Approximate values from a learned model for materials that may not exist (not simulated directly):

| Compound | Space group | Functional | Surface energy [J/m2] |
|---|---|---|---|
| Ti<sub>6</sub>BaSe<sub>8</sub>(0001) | P-3, no. 147 | ML-r²SCAN | 0.7 |